Approximate values: calculated results with some random noise added.

Using approximate HSE06+SOC, we find that the conduction band offset ΔEc (positive if lower in the first layer) for SiGe (Ge content 90.625%)/SiGe (Ge content 75%) grown on Ge(001) is about -0.05 eV.
With exchange and correlation described by approximate HSE06+SOC, the conduction band offset ΔEc (positive if lower in the first layer) for In0.25Ga0.75As0.625P0.375/Al0.1875Ga0.8125As on GaAs(110) is -0.2 eV.
Result for In0.5625Al0.4375P/In0.875Al0.125P on In0.5625Al0.4375P(110), approximate HSE06+SOC level, conduction band offset ΔEc (positive if lower in the first layer): about -0.19 eV.
For the conduction band offset ΔEc (positive if lower in the first layer) for KTaO3/LaAl0.5In0.5O3 grown on SrTiO3(001) (remark: this method failed a lab check: barrier for electrons), the approximate dielectric-dependent hybrid+SOC value is 2.92 eV.
